Within ML-r²SCAN, orthorhombic Ti6AsN4 (Cmcm) is found to have a total solar absorptance of an opaque surface of 37 %.
Within ML-r²SCAN+rVV10, SrCaNi (P21/m) is found to have a total solar absorptance of an opaque surface of 41 %.
Within ML-r²SCAN, monoclinic La3Ge7Si4 (C2/m) is found to have a total solar absorptance of an opaque surface of 39 %.
tetragonal Sn6Sc4Mg (I-42m) was studied in ML-r²SCAN, where its total solar absorptance of an opaque surface equals 40 %.
Ba5Sr10Al8Ga3Pt4 (P4/mmm) was studied in ML-r²SCAN, where its total solar absorptance of an opaque surface equals 48 %.
rhombohedral In8C3N (R-3m) was studied in ML-r²SCAN, where its total solar absorptance of an opaque surface equals 44 %.
Within ML-r²SCAN, monoclinic Ta11IrY (C2/m) is found to have a total solar absorptance of an opaque surface of 37 %.
orthorhombic RuMn2TiTa6Zr14 (C222) was studied in ML-r²SCAN, where its total solar absorptance of an opaque surface equals 37 %.